Properties predicted by machine learning for possibly hypothetical materials (not simulated directly)

Bi4Li3MgSn4Y4 [P-42m] by ML-r2SCAN+rVV10 → bulk modulus 53 GPa
cubic ZnSe2(110)/monoclinic As2Te3(001) heterointerface by ML-r2SCAN+rVV10 with HSE06 band edges → valence offset (film less substrate) -0.3 eV
amorphous Ta50Al38Bi12 oxide by ML-r2SCAN+rVV10 (remark: a learned potential made the glass) → Young's modulus 96 GPa
CuO4Rb2V [P-4], vacancy on the oxygen sublattice by ML-r2SCAN with HSE06 band edges (remark: further charges may be stable) → transition level above valence band (0/-1) 2.9 eV
a-Ge0.51Zn0.49O1.51 by ML-r2SCAN with HSE06's shift (remark: a learned potential made the glass; this method failed a lab check) → predicted Tauc gap 3.3 eV
HfMnS4Zn [Imma] by ML-r²SCAN → bulk modulus 79 GPa
amorphous B54Sn46 oxide by ML-r²SCAN (remark: a learned potential made the glass) → static dielectric constant 9
BiGa11S36Y12 [Pm] by ML-HSE06+D3 → predicted band gap 2.7 eV
Ni3RhSb4Sr2 [P-4m2] by ML-r²SCAN → formation energy -0.6 eV/atom
AuF12In3 [Pna2_1] by ML-HSE → predicted band gap 4.0 eV
amorphous silicon tantalum scandium oxynitride (Si0.75Ta0.19Sc0.06O1.257N0.539) by ML-r²SCAN (remark: a learned potential made the glass) → predicted gap with tail states 2.6 eV
Pb6S17Sb6 [P2_1], nitrogen atom occupying a sulfur lattice site by ML-HSE (remark: further charges may be stable) → transition level above valence band (0/-1) 0.2 eV
a-Ti0.53Si0.42Y0.05O1.97 by an ML model of a learned potential → density 3.3 g/cm³
(1-12)-oriented Al5Fe3O16Sr4 surface [P-1] by ML-r²SCAN → surface energy 1.1 J/m2
Zr4HgN3 [P63/mmc] by ML-r²SCAN → formation energy -1.5 eV/atom
Pt(001) coating on rock salt-type LiCl(110) by ML-r2SCAN+rVV10 with HSE06 band edges → electron barrier 4.4 eV
BiBr2Cl4Cs2Hg [Pnc2] by ML-r2SCAN+rVV10 → formation energy -1.5 eV/atom
BiGa5Ge2 [P2_1] by ML-r2SCAN+rVV10 → formation energy 0.1 eV/atom
Ba4Mg5Mn4O24Sr3 [P1] by ML-HSE → predicted band gap 0.3 eV
O8Se3Zn3 [C2/m], neutral vacancy on the oxygen sublattice, O-rich limit by ML-r²SCAN → formation energy 2.6 eV
AuCu2InS4 [I-42m] by ML-r²SCAN (remark: without LO-TO splitting) → highest zone-center phonon frequency 330 cm-1
Li2PdAs2O7 [C2/c] by ML-r²SCAN (remark: without LO-TO splitting) → highest zone-center phonon frequency 923 cm-1
(314)-oriented AsCsCuSe17TlZn12 surface [P1] by ML-r²SCAN → surface energy 0.3 J/m2
InAs1−xPx (x = 0.875)/MgSe1−xTex (x = 0.25) heterojunction, strained to Zn0.625Cd0.375Se (001) by ML-HSE06 + SOC (remark: this method failed a lab check) → electron barrier from the first layer into the second 0.8 eV